## La₂Zn₃O₆ (space group I4/mmm)
ML-r²SCAN results
r2SCAN electronic dielectric constant: 4.78